Surrogate-model predictions

Within estimated r2SCAN+rVV10, Pbam Y4C5(100) on Pm-3m HfIr3(110) is found to have a work of separation of 3.3 J/m².
bcc V(110) grown on hexagonal CdS(0001)B was studied in estimated r2SCAN+rVV10 (remark: this method failed a lab check: work of separation), where its work of separation equals 3.1 J/m².
Within estimated r2SCAN+rVV10, Pbca HfO2(010) on Fm-3m BaF2(111) is found to have a work of separation of 1.5 J/m².
tetragonal TaO₂(110) grown on hexagonal Nd(0001) was studied in estimated r2SCAN+rVV10, where its work of separation equals 2.4 J/m².
P21/c Pt5Se4(001) on Pnma LaScO3(100) was studied in estimated r2SCAN+rVV10 (remark: this method failed a lab check: work of separation), where its work of separation equals 0.9 J/m².
Within estimated r2SCAN+rVV10, CsCl-type YbIn(110) grown on hexagonal Mg(0001) is found to have a work of separation of 1.5 J/m².
cubic GaN(100) grown on cubic InSb(100) was studied in estimated r2SCAN+rVV10, where its work of separation equals 2.4 J/m².
hexagonal MoC(101̄0) grown on hexagonal MoS₂(0001) was studied in estimated r2SCAN+rVV10 (remark: this method failed a lab check: work of separation), where its work of separation equals 0.6 J/m².
Within estimated r2SCAN+rVV10, hexagonal Nd(0001) grown on rhombohedral B₆P(101̄1) (remark: this method failed a lab check: work of separation) is found to have a work of separation of 3.5 J/m².
TaN(112̄0) [P6̄2m] grown on cubic SrSe(100) was studied in estimated r2SCAN+rVV10 (remark: this method failed a lab check: work of separation), where its work of separation equals 0.8 J/m².
TaN(101̄0) [P6̄m2] grown on tetragonal InGaP₂(100) [zincblende (110)] was studied in estimated r2SCAN+rVV10 (remark: this method failed a lab check: work of separation), where its work of separation equals 0.6 J/m².
Within estimated r2SCAN+rVV10, cubic YB₁₂(110) grown on rhombohedral ZnSnF₆(011̄2) (remark: this method failed a lab check: work of separation) is found to have a work of separation of 1.1 J/m².
monoclinic NbTe₂(101̄) grown on cubic LaNi₂(100) was studied in estimated r2SCAN+rVV10, where its work of separation equals 1.8 J/m².
Fd-3m TiW(100) [bcc (100)] on P42/nmc HfO2(001) was studied in estimated r2SCAN+rVV10 (remark: this method failed a lab check: work of separation), where its work of separation equals 2.3 J/m².
tetragonal MoO₂(101) grown on orthorhombic LaGaO₃(110) was studied in estimated r2SCAN+rVV10 (remark: this method failed a lab check: work of separation), where its work of separation equals 2 J/m².
Within estimated r2SCAN+rVV10, CsCl-type TlCl(100) grown on tetragonal Ga₂AsP(100) [zincblende (110)] is found to have a work of separation of 0.3 J/m².